amorphous Si44Al38La18 oxide / ML-r²SCAN (remark: a learned potential made the glass) / DC dielectric constant: 8.7
amorphous Al71Si17Ti12 oxide / ML-r²SCAN (remark: a learned potential made the glass) / DC dielectric constant: 8.9
glassy In20.9Ga15.8Zr2.8O60.6 / ML-r²SCAN (remark: a learned potential made the glass) / DC dielectric constant: 15.0
glassy Si23Zr9.1B7.5O30.2N30.2 / ML-r²SCAN (remark: a learned potential made the glass) / DC dielectric constant: 9.5
glassy tin-silicon-selenium-sulfur (17 at.% Sn, 51 at.% Si, 28 at.% Se and 4 at.% S) / ML-r²SCAN (remark: a learned potential made the glass) / DC dielectric constant: 16.7
glassy Si33.4B7.3O22.5N36.8 / ML-r²SCAN (remark: a learned potential made the glass) / DC dielectric constant: 6.34
glassy Si17.4Ge11.4Sr6.8O64.4 / ML-r²SCAN (remark: a learned potential made the glass) / DC dielectric constant: 6.67
glassy Al19.1Hf10.2Y9.8O55.5N5.5 / ML-r²SCAN (remark: a learned potential made the glass) / DC dielectric constant: 14.4